Estimates, from a fitted model

The ML-estimated formation enthalpy per atom associated with YGa3 is -0.63 eV per atom.
The ML-estimated enthalpy of formation from the elements shown by NdOI is -3.01 eV/atom.
We note that PbS4 has an ML-estimated formation enthalpy of -0.11 eV/atom.
We take the ML-estimated heat of formation of SiPd₃S₂ to be -0.60 eV/atom.
ML-estimated formation enthalpy of MoNi at 300 K: -0.07 eV/atom
The ML-estimated enthalpy of formation of LiHg₃I₇ takes the value -0.50 eV/atom.
La₀.₉₂Ce₀.₀₈H₁.₉'s room-temperature ML-estimated formation enthalpy per atom is -0.70 eV/at..
Slide 4: Si2Cl2O at a glance
ML-estimated energy of formation: -1.42 eV per atom